Surrogate-model predictions for possibly hypothetical materials (not calculations):

We ran ML-r2SCAN+rVV10 on amorphous In56Sn23Mg17Hf4 oxide (remark: a learned potential made the glass) and found that its Young's modulus is 117 GPa.
We ran ML-r2SCAN+rVV10 on Ag<sub>27</sub>Se<sub>10</sub>Ti<sub>63</sub> glass (remark: a learned potential made the glass) and found that its Young's modulus is 81 GPa.
We ran ML-r2SCAN+rVV10 on Zn<sub>0.53</sub>Hf<sub>0.3</sub>Si<sub>0.17</sub>O<sub>1.47</sub> glass (remark: a learned potential made the glass) and found that its Young's modulus is 103 GPa.
We ran ML-r²SCAN on amorphous Mo75Ti21In4 (remark: a learned potential made the glass; the modulus is about 15% above a fully relaxed glass's) and found that its Young's modulus is 136 GPa.